Rough figures, taken from calculations and perturbed at random

approximate HSE06 predicts that Mg substituting for Hf as a nearest neighbour of a single Lu atom replacing Hf in monoclinic HfO2 (P21/c) (remark: the host may rearrange around Lu_Hf–Mg_Hf(+1); the host may rearrange around Lu_Hf–Mg_Hf(0)) has a +1/0 level, VBM-referenced of 0.26 eV. approximate HSE06 predicts that P on Si's site next to a vacancy of C in 4H-SiC has a +3/+2 ionization level above the VBM of 0.54 eV. approximate HSE06 gives C on O's site next to C on O's site in monoclinic ZrO2 (remark: a level of C_O–C_O may be missing) a transition level above valence band (-2/-4) of 5.02 eV. approximate HSE06 gives Ca on Sn's site in rutile SnO2 a ε(+1/0) referenced to the valence band edge of 0.74 eV.